Li3Sc2CuO5 (P42/mnm) was studied in ML-DFT (r2SCAN), where its hole effective mass mh* equals 4.8 m₀.

a-Si-H (46 at.% H, balance Si, ρ = 2.215 g/cm³) was studied in ML-r2SCAN+rVV10 (remark: a learned potential made the glass), where its formation energy per atom equals 0.24 eV per atom.